Surrogate-model predictions

formula, space group, system, functional, remark, result
La2O3, P-3m1, "Au migration by the interstitial mechanism, hexagonal, charge +3", ML-predicted HSE06, -, migration barrier 1.51 eV
4H-SiC, -, complex formed by tin substituting for carbon and a silicon-site vacancy, surrogate HSE06, -, "pair binding energy (Fermi energy at the valence band edge, energy cost of separating the pair) 4.95 eV"
bixbyite In2O3, Ia-3, complex formed by beryllium substituting for indium and iron substituting for indium, ML-estimated HSE06, -, "pair binding energy (neutral defects, energy cost of separating the pair) 0.31 eV"
polar orthorhombic HfO2, -, "interstitial nitrogen (N_i) diffusion, charge state +1", ML-r2SCAN, -, migration barrier 1.29 eV
wurtzite GaN, P6_3mc, complex formed by arsenic substituting for nitrogen and chlorine substituting for nitrogen, estimated HSE06, shallow levels aren't counted, (0/2+) thermodynamic transition level above the valence band edge 2.99 eV
β-Si3N4, -, "interstitial helium (He_i) diffusion, charge state +2", ML-estimated HSE06, -, migration barrier 0.35 eV
periclase (MgO), -, complex formed by iron substituting for magnesium and titanium substituting for magnesium, ML-predicted HSE06, -, "pair binding energy (Fe_Mg^- + Ti_Mg^0 -> (Fe_Mg-Ti_Mg)^-, energy cost of separating the pair) 0.28 eV"
beta-Ga2O3, C2/m, complex formed by carbon substituting for oxygen and scandium substituting for gallium, surrogate HSE06, -, "pair binding energy (C_O^2- + Sc_Ga^0 -> (C_O-Sc_Ga)^2-, energy cost of separating the pair) -0.59 eV"
sinoite (Si2N2O), -, complex formed by tungsten substituting for silicon and an interstitial chlorine atom, ML-HSE06, shallow levels aren't counted, (3−/2−) thermodynamic transition level below the conduction band edge 0.23 eV
zinc blende BAs, -, "interstitial silicon (Si_i) diffusion, charge state 0", ML-predicted HSE06, -, migration barrier 1.24 eV
low quartz (SiO2), -, complex formed by nitrogen substituting for oxygen and scandium substituting for silicon, surrogate HSE06, -, "pair binding energy (N_O^0 + Sc_Si^- -> (N_O-Sc_Si)^-, energy cost of separating the pair) -0.14 eV"
molybdenite (MoS2), P6_3/mmc, complex formed by calcium substituting for molybdenum and rhenium substituting for molybdenum, ML-HSE06, -, "pair binding energy (neutral defects, energy cost of separating the pair) 1.51 eV"
diamond-cubic Ge, Fd-3m, Te on Ge's site next to interstitial Na, ML-predicted HSE06, -, "pair binding energy (Te_Ge^2+ + Na_i^+ -> (Te_Ge-Na_i)^3+, energy cost of separating the pair) -0.54 eV"
zinc blende GaAs, F-43m, complex formed by lithium substituting for gallium and silicon substituting for gallium, ML-HSE06, -, "pair binding energy (Fermi energy at mid-gap, energy cost of separating the pair) 0.63 eV"
α-Al2O3, R-3c, C on O's site next to interstitial Cu, estimated HSE06, -, "pair binding energy (C_O^2+ + Cu_i^+ -> (C_O-Cu_i)^3+, energy cost of separating the pair) 0.5 eV"
c-Si, -, complex formed by a single vacancy and an interstitial nitrogen atom, ML-predicted HSE06, shallow levels aren't counted, (−/0) thermodynamic transition level above the valence band edge 0.78 eV
HfSiO4, I41/amd, Mg on Hf's site next to interstitial Na, surrogate HSE06, shallow levels aren't counted, (−/+) thermodynamic transition level above the valence band edge 0.58 eV
wurtzite BeO, -, complex formed by tungsten substituting for beryllium and an interstitial copper atom, ML-estimated HSE06, shallow levels aren't counted, (−/0) thermodynamic transition level below the conduction band edge 2.59 eV
ordered Hf0.5Zr0.5O2, Pc, "complex formed by tantalum substituting for hafnium and tantalum substituting for hafnium, ordered alloy phase", ML-estimated HSE06, shallow levels aren't counted, (4−/3−) thermodynamic transition level above the valence band edge 5.35 eV
zircon-type ZrSiO4, -, "interstitial nitrogen (N_i) diffusion, charge state +1", ML-HSE06, -, migration barrier 2.09 eV
wurtzite AlN, P6_3mc, complex formed by chlorine substituting for nitrogen and titanium substituting for aluminum, surrogate HSE06, -, "pair binding energy (neutral defects, energy cost of separating the pair) 1.46 eV"
SnO2, P42/mnm, "Pt migration by the interstitial mechanism, rutile, charge 0", surrogate r2SCAN, -, migration barrier 0.79 eV
m-ZrO2, -, complex formed by silver substituting for zirconium and an interstitial iron atom, ML-estimated HSE06, shallow levels aren't counted, (2+/3+) thermodynamic transition level above the valence band edge 0.29 eV
hexagonal BN, -, "interstitial niobium (Nb_i) diffusion, charge state +3", ML-HSE06, -, migration barrier 0.8 eV
α-quartz GeO2, P3_121, complex formed by gallium substituting for oxygen and an interstitial nickel atom, surrogate HSE06, -, "pair binding energy (neutral defects, energy cost of separating the pair) 1.52 eV"
diamond (C), -, complex formed by an interstitial hydrogen atom and an interstitial nickel atom, estimated HSE06, -, "pair binding energy (H_i^0 + Ni_i^+ -> (H_i-Ni_i)^+, energy cost of separating the pair) 1.19 eV"
zinc blende InP, -, complex formed by an indium-site vacancy and an interstitial copper atom, ML-HSE06, shallow levels aren't counted, (0/+) thermodynamic transition level above the valence band edge 0.21 eV
ZnS, F-43m, "Sn migration by the interstitial mechanism, zinc-blende, charge 0", estimated r2SCAN, -, migration barrier 0.83 eV
cuprite (Cu2O), -, complex formed by phosphorus substituting for copper and tellurium substituting for oxygen, surrogate HSE06, -, "pair binding energy (P_Cu^0 + Te_O^0 -> (P_Cu-Te_O)^0, energy cost of separating the pair) 0.63 eV"
Y2O3, Ia-3, "Na migration by the vacancy mechanism, bixbyite, on Y's site, paired with a vacancy of Y, charge -5", ML-predicted HSE06, -, migration barrier 2.3 eV
bixbyite Sc2O3, -, complex formed by lithium substituting for scandium and nickel substituting for scandium, ML-estimated HSE06, shallow levels aren't counted, (3−/2−) thermodynamic transition level above the valence band edge 2.19 eV
zincite (ZnO), -, complex formed by phosphorus substituting for oxygen and silicon substituting for zinc, ML-predicted HSE06, shallow levels aren't counted, (+/2+) thermodynamic transition level above the valence band edge 0.33 eV